Surrogate-model predictions

formula	space group	case	method	remark	result
wurtzite aluminum nitride	#186	defect pair of Mn at the Al position and Mn at the Al position	ML-predicted HSE06	shallow levels aren't counted	charge-state transition level (1+/0) referenced to the VBM 1.24 eV
α-aluminium oxide	#167	defect pair of Na at the Al position and a Li interstitial	ML-predicted HSE06	-	binding energy (Fermi energy at the conduction band edge, positive = bound) 0.41 eV
wurtzite gallium(III) nitride	#186	defect pair of a Cu interstitial and a Ni interstitial	ML-estimated HSE06	shallow levels aren't counted	charge-state transition level (3+/2+) referenced to the VBM 0.32 eV
monoclinic zirconium oxide	#14	defect pair of W at the Zr position and a Ni interstitial	estimated HSE06	-	binding energy (neutral pair from neutral constituents, positive = bound) 0.46 eV
cubic diamond (carbon)	-	defect pair of a substitutional Ca atom and a substitutional Sc atom	estimated HSE06	-	binding energy (Ca_C^1+ + Sc_C^1+ ⇌ (Ca_C–Sc_C)^2+, positive = bound) 6.14 eV
cubic indium(III) phosphide	#216	defect pair of N at the P position and a vacancy on the In sublattice	estimated HSE06	-	binding energy (neutral pair from neutral constituents, positive = bound) 0.16 eV
SiO2	P3221	F migration by the vacancy mechanism, α-quartz, on O's site, paired with a vacancy of O, charge +3	estimated HSE06	-	migration barrier 3.4 eV
hafnium dioxide	#29	defect pair of P at the Hf position and W at the Hf position	estimated HSE06	shallow levels aren't counted	charge-state transition level (4+/3+) referenced to the VBM 0.08 eV
rutile SnO2	P42/mnm	C on O's site next to W on Sn's site	surrogate HSE06	shallow levels aren't counted	charge-state transition level (6+/4+) under the CBM 2 eV
zircon (ZrSiO4)	-	defect pair of La at the Si position and Zn at the Si position	ML-estimated HSE06	-	binding energy (La_Si^0 + Zn_Si^1- ⇌ (La_Si–Zn_Si)^1-, positive = bound) 0.69 eV
Si2N2O	Cmc21	B on Si's site next to interstitial Cl	ML-HSE06	shallow levels aren't counted	charge-state transition level (0/1-) referenced to the VBM 3.57 eV
diamond cubic silicon	-	defect pair of a substitutional O atom and a Li interstitial	estimated HSE06	shallow levels aren't counted	charge-state transition level (1+/0) referenced to the VBM 0.65 eV
bixbyite indium sesquioxide	#206	defect pair of Fe at the In position and Ge at the In position	estimated HSE06	shallow levels aren't counted	charge-state transition level (1+/0) referenced to the VBM 2.1 eV
h-boron nitride	-	defect pair of Al at the B position and O at the N position	ML-predicted HSE06	shallow levels aren't counted	charge-state transition level (0/1-) referenced to the VBM 3.9 eV
zinc-blende aluminum arsenide	-	defect pair of C at the As position and a N interstitial	ML-estimated HSE06	-	binding energy (C_As^1- + N_i^0 ⇌ (C_As–N_i)^1-, positive = bound) 0.58 eV
4H-silicon carbide	-	defect pair of Au at the C position and Ge at the Si position	estimated HSE06	-	binding energy (Au_C^2- + Ge_Si^0 ⇌ (Au_C–Ge_Si)^2-, positive = bound) 0.16 eV
ordered ferroelectric Hf0.5Zr0.5O2	-	Si interstitial migration, neutral	ML-estimated HSE06	-	migration barrier 1.25 eV
zinc-blende gallium(III) arsenide	-	defect pair of Cd at the Ga position and a native As interstitial	ML-predicted HSE06	-	binding energy (neutral pair from neutral constituents, positive = bound) 1.33 eV
zinc-blende gallium(III) phosphide	#216	defect pair of Cl at the P position and a Li interstitial	surrogate HSE06	-	binding energy (Cl_P^0 + Li_i^1+ ⇌ (Cl_P–Li_i)^1+, positive = bound) 0.26 eV
β-silicon nitride	-	defect pair of Y at the Si position and a vacancy on the Si sublattice	ML-predicted HSE06	shallow levels aren't counted	charge-state transition level (3-/4-) referenced to the VBM 3.68 eV
A-type lanthanum(III) oxide	-	defect pair of Cl at the O position and Zr at the La position	ML-estimated HSE06	shallow levels aren't counted	charge-state transition level (1-/2-) referenced to the VBM 5.12 eV
rutile (titania)	-	defect pair of F at the O position and a Cr interstitial	ML-estimated HSE06	-	binding energy (F_O^0 + Cr_i^0 ⇌ (F_O–Cr_i)^0, positive = bound) 0.15 eV
hexagonal germanium oxide	-	defect pair of N at the O position and a Na interstitial	ML-predicted HSE06	-	binding energy (neutral pair from neutral constituents, positive = bound) 3.06 eV
beta-gallia	#12	defect pair of Si at the Ga position and a Li interstitial	ML-estimated HSE06	-	binding energy (neutral pair from neutral constituents, positive = bound) -0.36 eV
wurtzite ZnO	P63mc	F on O's site next to Te on O's site	ML-estimated HSE06	-	binding energy (neutral pair from neutral constituents, positive = bound) 0.19 eV
fcc elemental silver	-	He interstitial migration	estimated r²SCAN	-	migration barrier 0.13 eV
MgO	Fm-3m	Sc on Mg's site next to Zn on Mg's site	surrogate HSE06	-	binding energy (Sc_Mg^1+ + Zn_Mg^0 ⇌ (Sc_Mg–Zn_Mg)^1+, positive = bound) 0.09 eV
tetragonal SrTiO3	I4/mcm	Te on O's site next to Te on O's site	surrogate HSE06	-	binding energy (Te_O^0 + Te_O^0 ⇌ (Te_O–Te_O)^0, positive = bound) 0.13 eV